Q: What does ML-r2SCAN give for Rb2NiF5 in C2/c?
A: The E_coh (SOC) is 3.84 eV/atom.

Task: estimate the ML-r2SCAN result for Mn2Zr3S8 in C2/m.
Answer: E_coh (SOC) 5.15 eV/atom

Task: estimate the ML-r2SCAN result for hafnium tantalum aluminum antimonide (Hf4Ta2Al3Sb3) in C2/c.
Answer: E_coh (SOC) 5.21 eV/atom

Q: What does ML-r2SCAN+rVV10 give for GeS13Sb3SiSr9 in I4/mmm?
A: The E_coh (SOC) is 4.49 eV/atom.

Q: What does ML-r2SCAN+rVV10 give for CSb2V2 in R-3m?
A: The E_coh (SOC) is 4.93 eV/atom.

Task: estimate the ML-r2SCAN result for O6RhSbY in P-31c.
Answer: E_coh (SOC) 5.20 eV/atom

Q: What does ML-r2SCAN give for intermetallic Dy4CuRu3 in Pmmm?
A: The E_coh (SOC) is 5.23 eV/atom.

Task: estimate the ML-r2SCAN result for intermetallic Zr6CuAu2 in I4/mmm.
Answer: E_coh (SOC) 5.29 eV/atom

Q: What does ML-r2SCAN give for intermetallic La6Au3In in P2_1/m?
A: The E_coh (SOC) is 4.29 eV/atom.

Q: What does ML-r2SCAN give for intermetallic HfNbGaNi in P-6m2?
A: The E_coh (SOC) is 5.38 eV/atom.

Q: What does ML-r2SCAN+rVV10 give for HgZrTe3 in Pnma?
A: The E_coh (SOC) is 3.33 eV/atom.

Task: estimate the ML-r2SCAN+rVV10 result for yttrium bismuth nitride (Y6BiN5) in C2/m.
Answer: E_coh (SOC) 6.12 eV/atom

Q: What does ML-r2SCAN give for Ga7Hf7Ni7PdRu7 in R-3m?
A: The E_coh (SOC) is 5.47 eV/atom.

Q: What does ML-r2SCAN give for Ac8Co6Sb3Sc12Sn4 in I-4m2?
A: The E_coh (SOC) is 4.25 eV/atom.

Task: estimate the ML-r2SCAN result for intermetallic ZrPd14Rh in P4/mmm.
Answer: E_coh (SOC) 4.51 eV/atom

Task: estimate the ML-r2SCAN result for intermetallic Pd2InGa in Pmmn.
Answer: E_coh (SOC) 3.92 eV/atom

Task: estimate the ML-r2SCAN result for intermetallic YPtCuGa2 in P4/nmm.
Answer: E_coh (SOC) 4.51 eV/atom

Task: estimate the ML-r2SCAN+rVV10 result for NaInSSe in Imm2.
Answer: E_coh (SOC) 3.33 eV/atom

Q: What does ML-r2SCAN give for CaZr2Al3 in P4/mmm?
A: The E_coh (SOC) is 4.38 eV/atom.

Task: estimate the ML-r2SCAN result for Nb4Sn3 in I-43d.
Answer: E_coh (SOC) 5.05 eV/atom

Task: estimate the ML-r2SCAN result for intermetallic CuAu3Al in Cmcm.
Answer: E_coh (SOC) 3.87 eV/atom

Q: What does ML-r2SCAN give for intermetallic Sr7Ag4PdAu2 in Pmma?
A: The E_coh (SOC) is 2.96 eV/atom.

Task: estimate the ML-r2SCAN result for Ba2Ni5Si in I4mm.
Answer: E_coh (SOC) 4.09 eV/atom

Q: What does ML-r2SCAN give for AlCa4O20Sc3V4 in P2_1?
A: The E_coh (SOC) is 6.34 eV/atom.

Q: What does ML-r2SCAN give for YBiO2S in P21/m?
A: The E_coh (SOC) is 5.06 eV/atom.

Q: What does ML-r2SCAN give for Mg9Al2InO8 in P3m1?
A: The E_coh (SOC) is 4.75 eV/atom.

Task: estimate the ML-r2SCAN+rVV10 result for thallium erbium telluride (TlErTe2) in R-3m.
Answer: E_coh (SOC) 3.82 eV/atom

Task: estimate the ML-r2SCAN result for Cd7O4Sc8Sn8Zn in P2_1/c.
Answer: E_coh (SOC) 3.81 eV/atom

Task: estimate the ML-r2SCAN result for intermetallic AuInLuBa in F-43m.
Answer: E_coh (SOC) 3.57 eV/atom

Q: What does ML-r2SCAN give for intermetallic RhGaIr in F-43m?
A: The E_coh (SOC) is 5.09 eV/atom.

Q: What does ML-r2SCAN give for intermetallic MgRh4Ga3 in R-3m?
A: The E_coh (SOC) is 4.67 eV/atom.

Q: What does ML-r2SCAN give for intermetallic Y7Pt2Bi2 in Imm2?
A: The E_coh (SOC) is 4.77 eV/atom.